Crystal, Theory, Dipole potential step across the interface [eV]
CuInSe2 (110) on top of AlN (10-10), ML-r2SCAN+rVV10, 0.56
P63mc ZnS(10-10) [4H polytype] on Pm-3m Sr3BiN(110), ML-r2SCAN+rVV10, 2.26
ZnCl2 (100) on top of CuInSe2 (110), ML-r2SCAN+rVV10, 0.64
Ag (100) on top of Sr2Ta2O7 (010), ML-r2SCAN+rVV10, 0.71
AuSn (0001) on top of InSb (110), ML-r2SCAN+rVV10, 0.25
Cu2CdSnTe4 (001) on top of Sr2In2O5 (100), ML-r2SCAN+rVV10, -0.10
Fm-3m PbF2(110) on P-3m1 La2O3(01-11), ML-r2SCAN+rVV10, 0.10
TiSi2 (021) [Cmcm] on top of BeSe (111)A, ML-r2SCAN+rVV10, 0.41